Predictions of a model fitted to DFT for real and hypothetical materials (not calculations):

[ML-DFT (r2SCAN)] Nd3Sn2O8Cl (C2/c): hole effective mass m_p* = 3.5 m0
[ML-r2SCAN with HSE06 band edges] Ta2AlC/InAlAs2(001) Schottky junction (remark: this method failed a lab check): barrier height Φ_Bn = 0.38 eV
[ML-DFT (r2SCAN)] (Al,Mg)O_x-inserted amorphous SiO2/HfO2 (inserted cations: 75% Al, 25% Mg) (remark: a learned potential made the glass; this method failed a lab check; the HfO2 is largely crystalline): ΔV_th = 0.013 V
[ML-r2SCAN and r2SCAN+rVV10] K2RbH21C12O18 (P-6): high-frequency dielectric constant = 2.39
[ML-r2SCAN with HSE06's shift] amorphous Si65La25B10 oxide (remark: a learned potential made the glass; this method failed a lab check): predicted Tauc gap energy E_T = 6.57 eV
[ML-hybrid DFT (HSE06)] Li4Ge9Pb2Se4O30 (0 1 2) (Pmmm), from the bulk band edges: ionization potential = 7.58 eV
[ML-r2SCAN+rVV10 on a learned potential's paths] Te (R-3m), Te migration by the vacancy mechanism, path: the easiest: activation barrier for hopping = 0.32 eV
[ML-r2SCAN+rVV10 with HSE06 band edges] monolayer ZrS3 on NbS2 (remark: this method failed a lab check): barrier height Φ_Bn = 1.46 eV
[ML-hybrid DFT (HSE06)] B4N (Cm), B vacancy (VB) (remark: further charges may be stable): E(−/0) - E_VBM = 1.11 eV
[an ML model of a dielectric-dependent hybrid with spin–orbit coupling] β-Al1.25In0.5Ga0.25O3/β-Al0.5In0.25Ga1.25O3 heterojunction, strained to β-Al1.25In0.25Ga0.5O3 (−201) (remark: this method failed a lab check): band offset VBM(first layer) − VBM(second layer) = -0.05 eV
[ML-DFT (r2SCAN)] SrScAlTiO6 (P21): electron effective mass = 3.5 m0
[ML-hybrid DFT (HSE06)] BaAc2SbTe2 (P-3m1): predicted band gap = 0.00 eV
[ML-r2SCAN+rVV10] ThOSe (P4/nmm), temperature: 300: average lattice thermal conductivity κ_L at 300 K without isotope scattering (Boltzmann transport equation, r2SCAN) = 8.1 W m⁻¹ K⁻¹
[ML-DFT (r2SCAN)] Na4ZrSnF12 (P-31m): hole effective mass m_p* = 20.9 m0
[ML-r2SCAN with hybrid band edges] a-Ba0.9Mg0.1O/InAlAs2 stack (remark: a learned potential made the glass; this method failed a lab check): conduction band discontinuity (insulator minus the semiconductor) = 1.01 eV
[ML-DFT (PBEsol)] Ga2Ta2Mo3Al8 (Cmc21): E_f = -0.30 eV/atom
[ML-GW (G₀W₀@r2SCAN)] SiBO3 (R3): predicted band gap = 8.53 eV
[ML-DFT (r2SCAN)] Au7Pd35Te12 (C2/m), (010) surface: surface formation energy = 0.71 J m-2
[ML-r2SCAN+rVV10] Pd(111) on TeO2(101) (paratellurite structure) (remark: this method failed a lab check): work of interfacial separation per unit area = 0.98 J m-2
[ML-DFT (r2SCAN)] PrCuTl (P63/mmc): E_f = -0.31 eV/atom
[ML-r2SCAN+rVV10] monolayer MoSSe (Se side down)/Sb(01-12): rigid work of separation = 0.36 J m-2
[ML-DFT (r2SCAN)] crystalline Ta3ZrC4/a-Al2O3 (remark: a learned potential made the glass): unrelaxed work of adhesion = 1.40 J m-2
[ML-r2SCAN+rVV10] Cmce Bi2TeO6(010) on Pn-3m SiC2N4(110) (remark: this method failed a lab check): interface separation energy = 0.84 J m-2
[ML-r2SCAN+U] CuV2O6 (1 1 -1) (C2/c), from the bulk band edges: ionization potential = 8.12 eV
[ML-DFT (r2SCAN)] Mg2TiVN4 (I-4m2): bulk modulus B_0 = 231 GPa
[ML-r2SCAN+rVV10] SnS(100) (Pnma) covered by Mo2C(101) (Pbcn) (remark: this method failed a lab check): interface separation energy = 2.18 J m-2
[ML-r2SCAN+rVV10] amorphous Al19Se81 (remark: a learned potential made the glass): formation energy = -0.30 eV/atom
[ML-hybrid DFT (HSE06)] Ca6P6H6RuO26 (P2): predicted band gap = 3.46 eV
[ML-DFT (r2SCAN)] Hf10Ge9TeO40 (C2): hole effective mass m_p* = 7.7 m0
[ML-hybrid DFT (HSE06)] C8H11MgO5 (P21/m): predicted band gap = 4.66 eV
[ML-RPBE] Ti4Te5S (C2/m), (10-1) surface: ΔE_CO* (RPBE) = -0.56 eV
[ML-r2SCAN+U] Ca2VPO6 (Pna21): predicted band gap = 1.62 eV